Q: What is the ML-estimated elastic constant c44 of W₃As₇?
A: 90 GPa.